Rough figures, taken from calculations and perturbed at random

Within approximate HSE06, an O atom at an interstitial site beside Si substituting for Hf in polar orthorhombic HfO2 is found to have a +2/+1 thermodynamic level (from VBM) of 1.64 eV.